crystal; theory; Ec − EF at the interface [eV]
B2O3(01−11) with a Hf(0001) overlayer; ML-r2SCAN+rVV10 with HSE06 band edges; 3.2
polar orthorhombic hafnia-structured HfO2(110) with a Fe(110) overlayer; ML-r2SCAN+rVV10 with HSE06 band edges; 2.4
Sb2O3(100) with a TiN(001) overlayer; ML-r2SCAN+rVV10 with HSE06 band edges; 0.2
KCl(001) with a Pt(111) overlayer; ML-r2SCAN+rVV10 with HSE06 band edges; 3.7
CaO(001) with a V(110) overlayer; ML-r2SCAN+rVV10 with HSE06 band edges; 1.3
AlPO4(10−12) with a Ru(0001) overlayer; ML-r2SCAN+rVV10 with HSE06 band edges; 2.9
SrF2(111) with a CuPd(110) overlayer; ML-r2SCAN+rVV10 with HSE06 band edges; 3.9
TiN(001) on MgCO3(10−14) (calcite structure); ML-r2SCAN+rVV10 with HSE06 band edges; 1.4
ZrSiO4(101) with a CuPd(110) overlayer; ML-r2SCAN+rVV10 with HSE06 band edges; 3.4
Nb2O5(111) with an Ag(111) overlayer; ML-r2SCAN+rVV10 with HSE06 band edges; 0.5
AlN(11−20) with a Rh(001) overlayer; ML-r2SCAN+rVV10 with HSE06 band edges; 3.3
Ba(110) on Ta2O5(110) (B-type pentoxide structure); ML-r2SCAN+rVV10 with HSE06 band edges; 0.5
Ni(001) on ZrO2-ended BaZrO3(001) (cubic perovskite structure); ML-r2SCAN+rVV10 with HSE06 band edges; 1.7
YPO4(100) with a Rh(111) overlayer; ML-r2SCAN+rVV10 with HSE06 band edges; 4.0
Ca-terminated CaSnO3(010) with a Na(110) overlayer; ML-r2SCAN+rVV10 with HSE06 band edges; 0.2
W(110) on Li2O(111) (antifluorite structure); ML-r2SCAN+rVV10 with HSE06 band edges; 5.0